# Neural-network predictions for known or invented materials (not first-principles results)

ML-r2SCAN+rVV10 run on a-Ag–Sb–Te–Se (4 at.% Ag, 11 at.% Sb, 18 at.% Te and 67 at.% Se) (remark: a learned potential made the glass) finished: bond length averaged over all bonds = 2.586 Å
ML-r2SCAN+rVV10 run on amorphous B75Al21Ge4 oxide (remark: a learned potential made the glass) finished: bond length averaged over all bonds = 1.498 Å